Surrogate-model predictions

compound	system	theory	migration energy [eV]
θ-Al2O3	Ni(i) carrying total charge +1	ML-predicted r2SCAN	0.16